Machine-learning estimates, not calculations

anatase TiO2, S_O-Co_i complex | surrogate HSE06 | binding energy for all-neutral constituents: 0.02 eV
monoclinic HfO2, Sc_Hf-Si_Hf complex | estimated HSE06 | binding energy when E_F lies at mid-gap: 0.25 eV
diamond cubic Si, complex of interstitial F and an extra, interstitial N atom | ML-predicted HSE06 | charge-neutral pair binding energy: 2.43 eV
wurtzite GaN, nearest-neighbour pair of an interstitial F atom and W on the Ga sublattice | ML-HSE06 | binding energy (positive if they attract) (between neutral defects): 3.15 eV
zinc-blende GaAs [F-43m], magnesium atom occupying a gallium site paired with niobium substituting for gallium | estimated HSE06 | binding energy (positive if they attract) (Mg_Ga(-1) + Nb_Ga(+2) → Mg_Ga–Nb_Ga(+1)): 0.56 eV
InGaZnO4 [P2/m], Ga on Zn's site next to Na on Zn's site, an ordered alloy | ML-predicted HSE06 | binding energy with pair and constituents neutral: 3.04 eV
rutile GeO2 [P42/mnm], complex of carbon substituting for germanium and substitutional sulfur on the oxygen sublattice | ML-predicted HSE06 | binding energy (positive if they attract) (C_Ge(0) + S_O(+2) → C_Ge–S_O(+2)): 2.02 eV
wurtzite AlN, N vacancy paired with a missing N atom | surrogate HSE06 | binding energy associated with v_N(-1) + v_N(-1) → v_N–v_N(-2): 0.97 eV
zinc-blende InP, one Zr atom in place of a host In atom in the first coordination shell of Sc substituting for In | surrogate HSE06 | binding energy, neutral complex from neutral partners: 0 eV
cubic CdTe, nearest-neighbor pair of substitutional Mn on the Cd sublattice and Cl on the Te site | estimated HSE06 | energy lowering upon pairing, Cl_Te(+1) + Mn_Cd(-1) → Cl_Te–Mn_Cd(0): 0.7 eV
In0.5Ga0.5As, with In and Ga in alternate (001) planes (the real alloy is mostly random), complex of an Al atom occupying an In site and an extra, interstitial Ni atom | ML-HSE06 | complex binding energy for total charge +2: -0.01 eV
α-Al2O3, Sn_Al substitution paired with a C atom at an interstitial site | ML-predicted HSE06 | binding energy (positive if they attract) (Sn_Al(+1) + C_i(+2) → Sn_Al–C_i(+3)): -0.57 eV
4H-SiC [P63mc], single F interstitial with an empty C lattice site as its nearest neighbour | ML-estimated HSE06 | binding energy (positive if they attract) (v_C(+2) + F_i(-1) → v_C–F_i(+1)): 2.82 eV
beta-Si3N4 [P63/m], complex of a Hf_Si substitution and a La_Si substitution | ML-HSE06 | binding energy (positive if they attract) (Fermi level at mid-gap): 0.2 eV
rutile SnO2, empty Sn lattice site with Te at a site normally held by O as its nearest neighbour | estimated HSE06 | binding energy (positive if they attract) (Te_O(+5) + v_Sn(0) → Te_O–v_Sn(+5)): 7.68 eV
hexagonal La2O3 [P-3m1], Zr at a La site beside Sc at a La site | ML-predicted HSE06 | binding energy (attraction positive) for Sc_La(0) + Zr_La(-1) → Sc_La–Zr_La(-1): 0.25 eV
monoclinic ZrO2, P on O's site next to W on Zr's site | ML-estimated HSE06 | energy lowering upon pairing, P_O(-1) + W_Zr(+2) → P_O–W_Zr(+1): 1.52 eV
cubic In2O3, Ta at an In site paired with a W atom occupying an In site | estimated HSE06 | reaction energy gain for Ta_In(+2) + W_In(+3) + 2 e⁻ → Ta_In–W_In(+3): -0.84 eV
Hf0.5Zr0.5O2 in hafnia's polar orthorhombic form, with Hf and Zr in alternate (001) planes, one Li atom in place of a host Zr atom adjacent to the La-on-Hf substitution | ML-HSE06 | energy gain upon La_Hf(+1) + Li_Zr(0) → La_Hf–Li_Zr(+1): 1.48 eV
diamond-cubic Ge [Fd-3m], As_Ge-C_i complex | surrogate HSE06 | Fermi-level-dependent binding energy at the valence band's top: 0.17 eV
zircon-type HfSiO4, Fe interstitial immediately neighbouring the Ti_Hf substitutional defect | estimated HSE06 | binding energy for Ti_Hf(-1) + Fe_i(+1) → Ti_Hf–Fe_i(0): 1.24 eV
CaF2 [Fm-3m], P on Ca's site next to interstitial vanadium (V, which isn't a vacancy) | estimated HSE06 hybrid DFT | E$_{bind}$ (isolated defects minus complex) for Fermi level at the conduction band minimum: 2.3 eV
rock-salt MgO, Cl on O's site next to Zr on Mg's site | ML-predicted HSE06 | fixed-charge binding energy (q = +3): -1.03 eV
β-Ga2O3, complex of Ti in place of one Ga atom and Ti in place of one Ga atom | ML-predicted HSE06 | reaction energy gain for Ti_Ga(0) + Ti_Ga(0) → Ti_Ga–Ti_Ga(0): 0 eV
bulk 2H-WSe2, Zn on W's site next to Zr on W's site | estimated HSE06 | binding energy (positive if they attract) (Zn_W(0) + Zr_W(0) → Zn_W–Zr_W(0)): 0.65 eV
diamond, nearest-neighbor pair of a nickel atom at an interstitial site and magnesium in place of one carbon atom | estimated HSE06 | binding energy for all-neutral constituents: 4.33 eV
zinc-blende SiGe [F-43m], nearest-neighbor pair of a Ru atom occupying a Ge site and B in place of one Ge atom, an ordered alloy | surrogate HSE06 | energy released by the reaction B_Ge(-1) + Ru_Ge(+1) → B_Ge–Ru_Ge(0): 0.29 eV
alpha-BeO, substitutional Te on the O site and the Zn-on-Be substitution on neighbouring sites | surrogate HSE06 | binding energy of the -2 complex: 1.64 eV
alpha-quartz SiO2 [P3221], Br_O substitution paired with Nb substituting for Si | surrogate HSE06 | binding energy evaluated at mid-gap: 0.33 eV
bixbyite Sc2O3, Br on O's site next to C on O's site | ML-predicted HSE06 | binding energy of the complex formed via Br_O(+1) + C_O(+4) → Br_O–C_O(+5): -0.23 eV
zinc-blende BN, Nb_B substitutional defect and substitutional Sn on the B site on neighbouring sites | ML-predicted HSE06 | energy released by the reaction Nb_B(0) + Sn_B(+1) → Nb_B–Sn_B(+1): 0.49 eV